Surrogate-model predictions for known or invented materials (not simulated directly):

With ML-r2SCAN shifted to the HSE06 gap + spin-orbit coupling, we obtain for Tl3Sb2YS6 (C2/m) a birefringence at 589 nm of 0.18.

With ML-r2SCAN+U shifted to the HSE06 gap, we obtain for Sr$_{5}$O$_{2}$F$_{8}$ (P2$_{1}$) a birefringence at 589 nm of 0.021.

With ML-r2SCAN+rVV10 shifted to the HSE06 gap, we obtain for Ba$_{2}$SeF$_{2}$ (Fddd) a birefringence at 589 nm of 0.06.

Calculations on Sn7Br2F12 (P-6) with ML-r2SCAN shifted to the HSE06 gap yield a birefringence at 589 nm of 0.07.

With ML-r2SCAN+rVV10 shifted to the HSE06 gap, we obtain for K$_{3}$MgCl$_{5}$ (Ibam) a birefringence at 589 nm of 0.006.

Calculations on Sr$_{2}$Ga$_{2}$O$_{5}$ (P2$_{1}$/c) with ML-r2SCAN shifted to the HSE06 gap yield a birefringence at 589 nm of 0.03.

Calculations on CsSrCrBr$_{3}$F$_{3}$ (P312) with ML-r2SCAN+U+rVV10 shifted to the HSE06 gap yield a birefringence at 589 nm of 0.06.

Calculations on C16H26B2N2O8 (P1) with ML-r2SCAN+rVV10 shifted to the HSE06 gap yield a birefringence at 589 nm of 0.21.

With ML-r2SCAN+U shifted to the HSE06 gap, we obtain for Ni(GaF$_{4}$)F (C2/c) a birefringence at 589 nm of 0.019.

Calculations on La(SeH)$_{2}$Br (Pmmn) with ML-r2SCAN shifted to the HSE06 gap yield a birefringence at 589 nm of 0.10.

Calculations on SnAl$_{4}$O$_{7}$ (Pmn2$_{1}$) with ML-r2SCAN shifted to the HSE06 gap yield a birefringence at 589 nm of 0.05.

With ML-r2SCAN shifted to the HSE06 gap + spin-orbit coupling, we obtain for RbKNa2Br4 (P2/m) a birefringence at 589 nm of 0.005.